Rough figures, taken from calculations and perturbed at random.

Property: shift of the electron barrier; system: sample 13 of silicon contacted by amorphous Ti0.50Si0.50 with the Si atom at site 2 of plane 1 (adjacent to 2 Ti and 3 Si) replaced by S; approximate r²SCAN (VASP, unrelaxed) value: -0.17 eV.
For the Ca2SnO4(010)/AgGaSe2(101) heterojunction, the valence offset (film less substrate) expected from approximate r²SCAN+rVV10 with HSE06 band edges is about -3.0 eV.
Modelling GaAsSb (Sb fraction 0.5)/InAlAs (In fraction 0.5625) (substrate: GaAs0.5Sb0.5(001)) with approximate HSE06 + spin-orbit coupling, one finds that the electron barrier from the first layer into the second is about -0.3 eV.
The approximate DFT (r2SCAN) data give the transition level above valence band (-1/-2) for Li replacing Ga paired with Sc replacing Ga (Li_Ga–Sc_Ga) in hexagonal gallium(III) nitride as 0.8 eV.
Next is the Ni host with Mg solute at T = 600 K, where approximate DFT (r2SCAN) puts the free energy of segregation to grain boundaries at -0.8 eV.
For tin occupying Ge or Si lattice sites at the interface of Si0.5Ge0.5 on (111)-oriented silicon (0.65×10¹⁴ atoms/cm²) (remark: the alloy is an ordered stand-in), the segregation energy (from the interior of Si) at the approximate DFT (r2SCAN) level of theory is about 0.0 eV.
The short answer is that the approximate hybrid DFT (HSE06) transition level above valence band (0/-1) for B replacing Si paired with B replacing Si (B_Si–B_Si) in 4H-carborundum (P63mc, #186) is 1.0 eV.
For Pnna BiTaO4(010) on C2/c BiO2(100), the approximate r²SCAN+rVV10 with HSE06 band edges valence offset (film less substrate) is 0.16 eV.
If you need the transition level above valence band (+3/+2) for Li replacing Ga paired with N replacing O (Li_Ga–N_O) in beta-gallia, approximate PBE0 gives about 2.39 eV.
When the Co host with N solute at T = 750 K is treated with approximate DFT (r2SCAN), the free energy of segregation to grain boundaries is about -0.9 eV.
